# Output of a DFT surrogate for known or invented materials (not calculations)

| formula | symmetry | case | method | remark | result |
|---|---|---|---|---|---|
| Na2HgO2 | No. 139 | F dopant on an O site | ML-r2SCAN with HSE06 band edges | further charges may be stable | acceptor level (0/-) above E_v 2.3 eV |
| MgSnO3 | No. 148 | - | ML-DFT (r2SCAN) | - | optical dielectric constant calculated with r2SCAN 3.6 |
| SrYAgS3 | No. 63 | (100) face | an ML model of the study of adsorption in HSE06+D4 (starting from r2SCAN's structures) | - | HSE06+D4 adsorption energy of sulfur 0.0 eV |
| Cs3Lu8Cu2O14 | No. 63 | - | ML-PBEsol+U | without LO-TO splitting | ω_max(Γ) 656 cm-1 |